Machine-learning estimates, not calculations

θ-Al2O3 (space group C2/m), substitutional K on the Al site as a nearest neighbour of the F interstitial; ML-estimated HSE06 (remark: shallow levels aren't counted); CBM-referenced depth of ε(-2/-3): 3.57 eV